Estimated by a model fitted to DFT

Cu3Au(111) deposited on Li-terminated γ-LiAlO2-type LiAlO2(101); estimated r2SCAN+rVV10 (remark: this method failed a lab check: a work of adhesion's change between two substrates); reversible work per unit area to separate the interface into two free surfaces: 0.64 J/m^2
hexagonal Pt2Si3(0001) grown on cubic ZrW2(111); estimated r2SCAN+rVV10; work per unit area to separate the interface into two free surfaces: 4.46 J/m^2
hexagonal NbSi2(10-10) grown on hexagonal Hf(10-10); estimated r2SCAN+rVV10; work per unit area to separate the interface into two free surfaces: 4.99 J/m^2
trigonal MgO2H2(0001) grown on orthorhombic ZnSb(100); estimated r2SCAN+rVV10; work per unit area to separate the interface into two free surfaces: 0.2 J/m^2
orthorhombic PtSi(100) grown on orthorhombic ScGe2(010); estimated r2SCAN+rVV10; work per unit area to separate the interface into two free surfaces: 2.91 J/m^2
Li(110) deposited on C(0001) (graphite type); estimated r2SCAN+rVV10 (remark: this method failed its lab check); reversible work per unit area to separate the interface into two free surfaces: 0.75 J/m^2
tetragonal In(101) grown on tetragonal CuInSe2(101); estimated r2SCAN+rVV10 (remark: this method failed a lab check: work of separation); work per unit area to separate the interface into two free surfaces: 0.73 J/m^2
cubic Co2MnGa(110) grown on cubic LaH2(111); estimated r2SCAN+rVV10; work per unit area to separate the interface into two free surfaces: 2.19 J/m^2
orthorhombic AgCuS(010) grown on cubic Na2O(110); estimated r2SCAN+rVV10; work per unit area to separate the interface into two free surfaces: 0.76 J/m^2
P42/mnm TaO2(101) on P-3m1 MgAl2C2(0001); estimated r2SCAN+rVV10 (remark: this method failed a lab check: work of separation); work per unit area to separate the interface into two free surfaces: 1.8 J/m^2
Cr(110) deposited on Si3N4(0001) (β-silicon nitride type); estimated r2SCAN+rVV10 (remark: this method failed its lab check); reversible work per unit area to separate the interface into two free surfaces: 3.29 J/m^2
tetragonal V5Si3(101) grown on monoclinic Ta2Te3(20-1); estimated r2SCAN+rVV10; work per unit area to separate the interface into two free surfaces: 1.46 J/m^2
tetragonal Mo2B(211) grown on cubic TbZn(100); estimated r2SCAN+rVV10; work per unit area to separate the interface into two free surfaces: 3.64 J/m^2
Fm-3m PbSe(110) on F-43m BeS(110); estimated r2SCAN+rVV10; work per unit area to separate the interface into two free surfaces: 0.35 J/m^2
tetragonal CuMnAs(001) grown on tetragonal YSi2(001); estimated r2SCAN+rVV10; work per unit area to separate the interface into two free surfaces: 3.48 J/m^2
cubic Ir(110) grown on SnSe(100) [Pnma]; estimated r2SCAN+rVV10 (remark: this method failed a lab check: work of separation); work per unit area to separate the interface into two free surfaces: 2.35 J/m^2